## Sc3TiIn2Ag6W8 (Cmcm)
ML-r2SCAN meta-GGA results
plasma frequency: 3.11 eV

## In2 S2 Se2 Zn1 (P1), N<sub>Se</sub> defect
ML-HSE06 hybrid DFT results
remark: further charges may be stable
ε(0/-) − E<sub>v</sub>: 1.15 eV

## CH<sub>4</sub>LaKO<sub>7</sub>P<sub>2</sub> (P2<sub>1</sub>/c)
ML-r²SCAN+rVV10 results
predicted electronic band gap: 5.64 eV

## Rb3KRe2N6 (C2/m)
ML-r2SCAN meta-GGA results
lattice contribution to the thermal conductivity at 300 K (directional average, single isotope per element, r2SCAN + BTE): 1.23 W/mK

## amorphous As64Ta36 oxide
ML-r2SCAN meta-GGA results
remark: a learned potential made the glass
energy of formation per atom: -2.27 eV per atom

## SnHg6Te16Se (P1)
ML-r²SCAN+rVV10 results
ΔE<sub>f</sub>: -0.06 eV per atom

## (001) Mg1 Pb4 S5 surface (I4/m)
ML-r2SCAN meta-GGA results
surface energy σ: 0.22 J m⁻²

## (100) Ca5 F10 P2 Y2 surface (P-1)
ML-r2SCAN meta-GGA results
surface energy σ: 0.54 J m⁻²

## MgMn6CrPd2 (P2/c)
ML-r2SCAN meta-GGA results
shear elastic modulus: 49.0 GPa

## VPt<sub>2</sub>–Ge(110) interface
ML-r²SCAN with HSE06 band edges results
remark: this method failed a lab check
Φ<sub>Bn</sub>: 0.65 eV

## YAg3Cl6 (C2/m), (100) surface
ML-r2SCAN meta-GGA results
E<sub>vac</sub> − E<sub>VBM</sub>: 6.86 eV

## Ru solute in Ti at 850 K
ML-r2SCAN meta-GGA results
free energy change per solute atom on segregation from the bulk to grain boundaries: -0.53 eV